Learned estimates of DFT results (not simulated directly)

formula & method & remark & effective work function [eV] \\
\hline
amorphous hafnium silicate covered by crystalline Ti$_3$Zn & ML-r2SCAN & a learned potential made the glass; this method failed a lab check & 3.97 \\